Estimated by a model fitted to DFT

P63/mmc Hf(0001) on P6422 TaSi2(0001) by ML-predicted r2SCAN+rVV10 => work of separation 4.58 J m⁻²
PdSb<sub>2</sub>(100) on top of NiO(100) by ML-predicted r2SCAN+rVV10 (remark: this method failed a lab check: work of separation) => work of separation 0.93 J m⁻²
W<sub>2</sub>B(101) on top of ZrRu(100) by ML-predicted r2SCAN+rVV10 => work of separation 5.6 J m⁻²
MnPt(110) on top of Bi<sub>2</sub>Ru<sub>2</sub>O<sub>7</sub>(111) by ML-predicted r2SCAN+rVV10 => work of separation 2.47 J m⁻²
PtIn<sub>2</sub>(110) on top of tetragonal HfO<sub>2</sub>(100) by ML-predicted r2SCAN+rVV10 (remark: this method failed a lab check: work of separation) => work of separation 0.79 J m⁻²
MgCu<sub>2</sub>(111) on top of Cu<sub>2</sub>ZnSiTe<sub>4</sub>(001) by ML-predicted r2SCAN+rVV10 (remark: this method failed a lab check: work of separation) => work of separation 1.34 J m⁻²
V(100) on top of Cs(111) by ML-predicted r2SCAN+rVV10 => work of separation 0.59 J m⁻²
Pn-3m Cu2O(111) on Fm-3m PbSe(110) by ML-predicted r2SCAN+rVV10 => work of separation 0.94 J m⁻²
P4132 Nb3Al2C(110) on Fm-3m AgBr(110) by ML-predicted r2SCAN+rVV10 (remark: this method failed a lab check: work of separation) => work of separation 1.84 J m⁻²
PtSe<sub>2</sub>(0001) on top of ThRh<sub>3</sub>(111) by ML-predicted r2SCAN+rVV10 => work of separation 1.89 J m⁻²
BaPd(010) on top of MgV<sub>2</sub>O<sub>6</sub>(001) by ML-predicted r2SCAN+rVV10 (remark: this method failed a lab check: work of separation) => work of separation 1.39 J m⁻²
CdO(100) on top of BaCO<sub>3</sub>(100) by ML-predicted r2SCAN+rVV10 => work of separation 0.58 J m⁻²
IrGe<sub>4</sub>(0001) on top of Ni<sub>3</sub>N(0001) by ML-predicted r2SCAN+rVV10 => work of separation 3.51 J m⁻²
NbB(010) on top of CsPbF<sub>3</sub>(110) by ML-predicted r2SCAN+rVV10 (remark: this method failed a lab check: work of separation) => work of separation 1.17 J m⁻²
Fm-3m TaC(100) on P6/mmm LaCu2(0001) by ML-predicted r2SCAN+rVV10 => work of separation 2.26 J m⁻²
Fm-3m Co2MnGa(110) on Pm-3m TaIr3(100) by ML-predicted r2SCAN+rVV10 => work of separation 5.39 J m⁻²
K<sub>2</sub>SiF<sub>6</sub>(111) on top of SiO<sub>2</sub>(101) (P4<sub>1</sub>2<sub>1</sub>2) by ML-predicted r2SCAN+rVV10 => work of separation 1.25 J m⁻²
PtGe<sub>2</sub>(110) on top of As<sub>2</sub>Se<sub>3</sub>(010) by ML-predicted r2SCAN+rVV10 (remark: this method failed a lab check: work of separation) => work of separation 0.38 J m⁻²
Ti<sub>2</sub>O(10-10) on top of YPd<sub>3</sub>(111) by ML-predicted r2SCAN+rVV10 => work of separation 4.19 J m⁻²
SnO(001) on top of AlInAs<sub>2</sub>(001) [zincblende (100)] by ML-predicted r2SCAN+rVV10 => work of separation 0.3 J m⁻²
Mg<sub>3</sub>Sb<sub>2</sub>(0001) on top of PbBr<sub>2</sub>(001) by ML-predicted r2SCAN+rVV10 => work of separation 0.63 J m⁻²
Mn<sub>2</sub>Au(110) on top of YSe(100) by ML-predicted r2SCAN+rVV10 => work of separation 1.41 J m⁻²
YPo(100) on top of SiO<sub>2</sub>(001) (I-42d) by ML-predicted r2SCAN+rVV10 (remark: this method failed a lab check: work of separation) => work of separation 1.67 J m⁻²
R-3m Th3N4(0001) on R-3 CaPtF6(01-12) by ML-predicted r2SCAN+rVV10 => work of separation 1.86 J m⁻²
Pm-3m Ti3AlC(110) on Fm-3m Rb2O(110) by ML-predicted r2SCAN+rVV10 (remark: this method failed a lab check: work of separation) => work of separation 1.64 J m⁻²
P63mc MoN(11-20) on Cmcm ZrSi(001) by ML-predicted r2SCAN+rVV10 => work of separation 3.84 J m⁻²
TiAl<sub>3</sub>(001) on top of InSb(110) by ML-predicted r2SCAN+rVV10 (remark: this method failed a lab check: work of separation) => work of separation 1.76 J m⁻²
AuSn(10-11) on top of ZrRu(110) by ML-predicted r2SCAN+rVV10 => work of separation 2.85 J m⁻²
P4/mmm CoPt(101) on Cmcm Pd3Te2(010) by ML-predicted r2SCAN+rVV10 => work of separation 2.22 J m⁻²
Fm-3m CoSi2(110) on P63/mmc Ti2AlC(0001) by ML-predicted r2SCAN+rVV10 => work of separation 4.84 J m⁻²
P6/mmm ThIr5(10-10) on Cmcm NiB(010) by ML-predicted r2SCAN+rVV10 => work of separation 3.37 J m⁻²
Bi<sub>2</sub>Te<sub>2</sub>S(0001) on top of CaCrO<sub>4</sub>(100) by ML-predicted r2SCAN+rVV10 => work of separation 0.29 J m⁻²